Machine-learning estimates, not calculations

ML-r²SCAN+rVV10 predicts that fcc platinum (100)/orthorhombic diniobium carbide (100) has an ideal work of separation (W_sep) of 4.92 J/m².